{"compound": "amorphous Fe-Co-W-B (23 at.% Co, 11 at.% W and 9 at.% B, balance Fe)", "method": "ML-DFT (r2SCAN)", "remark": "a learned potential made the glass", "density ρ [g cm⁻³]": 9.56}